Machine-learning estimates, not calculations

We ran ML-r2SCAN+rVV10 on Sn(110) with an Os(10-11) overlayer and found that its separation work is 3.37 J/m2.

We ran ML-r2SCAN+rVV10 on R-3m PdCoO2(01-12) on P4/mbm Ta3B2(100) and found that its separation work is 3.9 J/m2.

When Mo3Ge(100) with a Ta5Si3(211) overlayer is calculated with ML-r2SCAN+rVV10, the separation work is 4.53 J/m2.

When RbTmS2(10-14) with a GaTe(20-1) overlayer is calculated with ML-r2SCAN+rVV10, the separation work is 0.24 J/m2.

We ran ML-r2SCAN+rVV10 on the Mo-ended SrMoO3(001)/Zn(0001) interface (remark: this method has passed no lab check, and failed one on pairs that react) and found that its ideal work of separation (W_sep) is 1.25 J/m2.

When P-3m1 SrZn2P2(10-11) on P4/nmm LaCuOS(001) is calculated with ML-r2SCAN+rVV10, the separation work is 1.57 J/m2.

When NaScO2(10-14) with a PtGe2(010) overlayer is calculated with ML-r2SCAN+rVV10 (remark: this method failed a lab check: work of separation), the separation work is 0.55 J/m2.

When BaZrO3(110) with a V5Si3(110) overlayer is calculated with ML-r2SCAN+rVV10 (remark: this method failed a lab check: work of separation), the separation work is 2.05 J/m2.

When CsS(011) with a GdScO3(001) overlayer is calculated with ML-r2SCAN+rVV10, the separation work is 0.51 J/m2.

When Cu3Au(100) with a ZrS(001) overlayer is calculated with ML-r2SCAN+rVV10, the separation work is 1.64 J/m2.

When NbGe2(10-11) with a MnPd(110) overlayer is calculated with ML-r2SCAN+rVV10, the separation work is 2.74 J/m2.

We ran ML-r2SCAN+rVV10 on SrAgP(10-14) with a cubic C(111) overlayer and found that its separation work is 1.71 J/m2.